ML estimates for possibly hypothetical materials (not simulated directly)

formula & space group & case & method & remark & result \\
\hline
Rh1 Si1 Y1 & Pnma & - & ML-r2SCAN+rVV10 & - & enthalpy of formation -1.12 eV per atom \\
Al$_{0.5}$Ga$_{0.5}$As$_{0.75}$Sb$_{0.25}$/AlAs interface on GaP$_{0.5}$Sb$_{0.5}$(001) & - & - & ML-HSE06 + spin-orbit coupling & this method failed a lab check & valence band offset of Al$_{0.5}$Ga$_{0.5}$As$_{0.75}$Sb$_{0.25}$ with respect to AlAs 0.55 eV \\
Zn2TiO4 & P4322 & N on O's site & ML-r2SCAN with HSE06 band edges & further charges may be stable & acceptor ionization energy (0/−) 1.53 eV \\
I4/mcm W5Si3(110) on P63mc ZnO(11-20) & - & - & ML-r2SCAN+rVV10 with HSE06 band edges & this method failed a lab check & n-type barrier height -0.05 eV \\